Estimates, from a fitted model

Table. ML-estimated formation energy [eV per atom].
NiY₂: -0.31
Si3Fe6Pt10Rh3: -0.46
B₂₉K₂: -0.12
In₅LaMn: -0.32
BaCa₅O₆: -3.21
TlHF2: -1.70
K₆NiO₄: -1.34
LiNO₂ (Imm2, orthorhombic): -1.00
Bi2Se2ClBr: -0.60
NbAl₁.₅Cu₀.₅: -0.46
tin carbide (Cmc2₁, orthorhombic): 0.46
O₇Pd₆Si₂: -1.37
Ca₃Fe₂O₆ (I4/mmm, tetragonal): -2.60
In₀.₈₁Li₁.₁₉: -0.27
zinc monoiodide: -0.62
CuLu: -0.24